Estimates, from a fitted model

# ML-estimated C_12 [GPa]; ML-estimated θ_D [kelvin]; ML-estimated melting point [K]
ScP12: 22.8, 392, 940
TaCoS<sub>4</sub>: 19.0, 276, 1400
Si<sub>0.6</sub>Ge<sub>0.4</sub>S<sub>2</sub>: 3.23, 284, 1200
Y2Pd2Se7: 36.2, 226, 1300
Nb<sub>0.16</sub>Mo<sub>0.84</sub>: 162, 431, 2600
Pr<sub>0.99</sub>La<sub>0.01</sub> (P6<sub>3</sub>/mmc, hexagonal): 22.5, 151, 1200
ruthenium monocarbide (RuC): 214, 587, 2100
Dy<sub>2</sub>Ge<sub>5</sub>O<sub>13</sub>: 101, 479, 1700
Ir<sub>2</sub>YO<sub>2</sub>C: 155, 293, 1900
Zn<sub>12</sub>Li: 37.2, 351, 810
K<sub>0.99</sub>H<sub>0.01</sub>LiSO<sub>4</sub>: 27.9, 388, 1000
SrBa<sub>3</sub>Br<sub>8</sub>: 16.4, 166, 1100
CsF<sub>2</sub>: 14.5, 143, 580
NaLiYBrO5: 39.2, 406, 1100
Fe0.9Ni0.1: 128, 421, 1600
Cu<sub>2</sub>Li: 60, 305, 950